Properties predicted by machine learning

Chromium vacancy diffusion in AgCrGeSe₃ (Cmcm, orthorhombic) (ion charge: 1, path: the easiest) was studied in ML-r2SCAN on a learned potential's paths, where its diffusion barrier equals 1.55 eV.
Within ML-r2SCAN on a learned potential's paths, zinc vacancy diffusion in Zn₃O₂Te (P2₁/c, monoclinic) (ion charge: 2, path: the easiest) is found to have a diffusion barrier of 0.63 eV.
Within ML-r2SCAN on a learned potential's paths, Ba migration by the interstitial mechanism in Ba15CoGeP2Pd2 (P-62m) (path: the easiest) is found to have a diffusion barrier of 0.31 eV.
Selenium hopping between interstitial positions in Mg₈Te₇Se (F4̄3m, cubic) (path: the easiest) was studied in ML-r2SCAN+rVV10 on a learned potential's paths, where its diffusion barrier equals 0.62 eV.
Within ML-r2SCAN on a learned potential's paths, zinc vacancy diffusion in Zn₃WN₄ (Pmn2₁, orthorhombic) (ion charge: 2, path: the easiest) is found to have a diffusion barrier of 1.20 eV.
Within ML-r2SCAN on a learned potential's paths, barium hopping between interstitial positions in BaGaCu (P6₃/mmc, hexagonal) (path: the easiest) is found to have a diffusion barrier of 0.32 eV.
Cesium hopping between interstitial positions in CsC₆O₃NH₂Cl₂ (P1̄, triclinic) (ion charge: 1, path: the easiest) was studied in ML-r2SCAN+rVV10 on a learned potential's paths, where its diffusion barrier equals 0.42 eV.
Within ML-r2SCAN on a learned potential's paths, manganese vacancy diffusion in Zn₂MnTe₃ (Cc, monoclinic) (ion charge: 2, path: the easiest) is found to have a diffusion barrier of 1.04 eV.
Within ML-HSE06 on a learned potential's paths, oxygen vacancy diffusion in C₂H₆N₂O₂ (P2₁/c, monoclinic) (ion charge: -2, path: the easiest) is found to have a diffusion barrier of 0.94 eV.
Oxygen vacancy diffusion in BaLiTiO₄ (Pm3̄m, cubic) (ion charge: -2, path: the easiest) was studied in ML-HSE06 on a learned potential's paths, where its diffusion barrier equals 0.73 eV.
N migration by the interstitial mechanism in Hf3InN (Pm-3m) (path: the easiest) was studied in ML-r2SCAN on a learned potential's paths, where its diffusion barrier equals 1.35 eV.
Within ML-r2SCAN on a learned potential's paths, oxygen vacancy diffusion in Ba₂NdTaO₆ (C2/m, monoclinic) (ion charge: -2, path: the easiest) is found to have a diffusion barrier of 0.55 eV.
Within ML-HSE06 on a learned potential's paths, oxygen vacancy diffusion in K₂HfSi₃O₉ (P6₃/m, hexagonal) (ion charge: -2, path: the easiest) is found to have a diffusion barrier of 0.92 eV.
Within ML-r2SCAN on a learned potential's paths, calcium hopping between interstitial positions in CaO (calcium oxide) (Fm3̄m, cubic) (ion charge: 2, path: the easiest) is found to have a diffusion barrier of 0.78 eV.
Silver vacancy diffusion in Ag₂Al₂SeTe₃ (C2, monoclinic) (ion charge: 1, path: the easiest) was studied in ML-HSE06 on a learned potential's paths, where its diffusion barrier equals 0.44 eV.
Within ML-HSE06 on a learned potential's paths, platinum hopping between interstitial positions in Sr₂PtO₄ (Pbam, orthorhombic) (ion charge: 3, path: the easiest) is found to have a diffusion barrier of 0.89 eV.
Hydrogen hopping between interstitial positions in HfZrNi₂H₅ (Amm2, orthorhombic) (path: the easiest) was studied in ML-r2SCAN on a learned potential's paths, where its diffusion barrier equals 0.49 eV.
Lead hopping between interstitial positions in Pb₂ZrSnO₆ (I4mm, tetragonal) (ion charge: 2, path: the easiest) was studied in ML-HSE06 on a learned potential's paths, where its diffusion barrier equals 0.09 eV.
Lanthanum hopping between interstitial positions in LaSiO₃ (P2₁/c, monoclinic) (ion charge: 3, path: the easiest) was studied in ML-r2SCAN+U on a learned potential's paths, where its diffusion barrier equals 1.90 eV.
Within ML-HSE06 on a learned potential's paths, Ca migration by the interstitial mechanism in CaZrO3 (Pm-3m) (charge: 2, path: the easiest) is found to have a diffusion barrier of 0.86 eV.
Within ML-HSE06 on a learned potential's paths, phosphorus vacancy diffusion in Cs₂Zr(PO₄)₂ (P3̄m1, trigonal) (ion charge: 2, path: the easiest) is found to have a diffusion barrier of 1.94 eV.
Aluminum vacancy diffusion in Os₄Al₁₃ (C2/m, monoclinic) (path: the easiest) was studied in ML-r2SCAN on a learned potential's paths, where its diffusion barrier equals 0.48 eV.
Within ML-r2SCAN+rVV10 on a learned potential's paths, sulfur hopping between interstitial positions in KGdSiS₄ (P2₁, monoclinic) (path: the easiest) is found to have a diffusion barrier of 0.50 eV.
Within ML-r2SCAN on a learned potential's paths, nitrogen hopping between interstitial positions in Y₂NH₃ (I4̄2d, tetragonal) (path: the easiest) is found to have a diffusion barrier of 1.05 eV.
Silicon vacancy diffusion in Y₃Si₄ (Cmcm, orthorhombic) (path: the easiest) was studied in ML-r2SCAN on a learned potential's paths, where its diffusion barrier equals 0.68 eV.
Zinc hopping between interstitial positions in ZnO (zinc oxide) (Cmcm, orthorhombic) (ion charge: 2, path: the easiest) was studied in ML-HSE06 on a learned potential's paths, where its diffusion barrier equals 0.23 eV.
C migration by the vacancy mechanism in Zn3RhC (Pm-3m) (path: the easiest) was studied in ML-r2SCAN on a learned potential's paths, where its diffusion barrier equals 2.09 eV.
Mn migration by the vacancy mechanism in MgMn3Zn6Se2S8 (P-1) (charge: 1, path: the easiest) was studied in ML-r2SCAN on a learned potential's paths, where its diffusion barrier equals 1.05 eV.
Cobalt hopping between interstitial positions in ZnCoGe (Pnma, orthorhombic) (path: the easiest) was studied in ML-r2SCAN on a learned potential's paths, where its diffusion barrier equals 0.88 eV.
Within ML-HSE06 on a learned potential's paths, calcium vacancy diffusion in Ca₂BiSbO₆ (C2/m, monoclinic) (ion charge: 2, path: the easiest) is found to have a diffusion barrier of 1.78 eV.
Barium hopping between interstitial positions in Ba₃AlP₂ (Fmm2, orthorhombic) (path: the easiest) was studied in ML-r2SCAN on a learned potential's paths, where its diffusion barrier equals 0.47 eV.
Within ML-r2SCAN on a learned potential's paths, yttrium vacancy diffusion in Y₇Ti₁₀Co₄Pt₃ (P1̄, triclinic) (path: the easiest) is found to have a diffusion barrier of 0.89 eV.